Within ML-PBE0, SrCaB2O5 (P63) is found to have a static dielectric constant of 8.3. amorphous zirconium strontium hafnium oxide (Sr/(Zr+Sr+Hf) = 0.26, Hf/(Zr+Sr+Hf) = 0.22) was studied in ML-r²SCAN with HSE06's shift (remark: a learned potential made the glass; this method failed a lab check), where its estimated optical band gap (Tauc) equals 5.31 eV. Within ML-r²SCAN, Sn solute in Rh at 900 K is found to have a grain-boundary segregation free energy ΔG$_{seg}$ of -0.52 eV. the Cd$_{2}$ZrO$_{4}$(201) surface (P4/mmm) was studied in ML-r²SCAN, where its IP equals 5.85 eV.